Approximate values from a learned model for known or invented materials

Crystal  Symmetry  Functional  Interband part of Im ε(ω) at a photon energy of 3 eV
Ba2ZnAl  Amm2  ML-r2SCAN meta-GGA  8
ZrIn2Al  I-4m2  ML-r2SCAN meta-GGA  25
BaNi2SbAs  P1  ML-r2SCAN meta-GGA  7.3
MgRh3Ga2  P-3m1  ML-r2SCAN meta-GGA  12